Machine-learning estimates, not calculations

1. rhombohedral LaAlO$_{3}$ (#167), iodine interstitial migration, charge state +3: ML-DFT-r2SCAN migration barrier 1.92 eV